Rough figures, taken from calculations and perturbed at random

## bulk hexagonal BN, silicon on the boron site beside boron in place of one nitrogen atom
approximate HSE06 results
binding energy (positive if they attract) (B_N(-1) + Si_B(+1) → B_N–Si_B(0)): 1.93 eV